Estimates, from a fitted model

Zr1.1088Tb0.0112Ir0.98Sb0.9 is known to have a room-temperature ML-estimated room-temperature thermal conductivity of 0.15 W/(cm K). MgHgGe2P4 (I-4) is known to have a room-temperature ML-estimated lattice parameter a of 0.550 nm.